ML estimates for known or invented materials (not first-principles results)

[ML-r²SCAN+rVV10] a-SnO2-GeO2-SiO2-ZnO (molar ratio 60:23:10:7) (remark: a learned potential made the glass): energy of formation = -1.8 eV/atom
[ML-r²SCAN+rVV10] amorphous La51W49 oxynitride with 30% N (remark: a learned potential made the glass): energy of formation = -2.5 eV/atom
[ML-r²SCAN+rVV10] amorphous Hf59Al25W16 oxide (remark: a learned potential made the glass): energy of formation = -3.3 eV/atom
[ML-r²SCAN+rVV10] a-Al2O3-GeO2-La2O3 (molar ratio 40.9:48.5:10.6) (remark: a learned potential made the glass): energy of formation = -2.8 eV/atom
[ML-r²SCAN+rVV10] a-Nb2O5-SrO (molar ratio 48.1:51.9) (remark: a learned potential made the glass): energy of formation = -3.1 eV/atom
[ML-r²SCAN+rVV10] a-Al2O3-HfO2-Y2O3 (molar ratio 32.4:62.1:5.5) (remark: a learned potential made the glass): energy of formation = -3.5 eV/atom
[ML-r²SCAN+rVV10] a-SiO2-P2O5-Li2O-MgO (molar ratio 78.2:8:6.9:6.9) (remark: a learned potential made the glass): energy of formation = -2.8 eV/atom
[ML-DFT (r2SCAN)] amorphous Fe81B15Mg4 alloy (remark: a learned potential made the glass): energy of formation = 0.1 eV/atom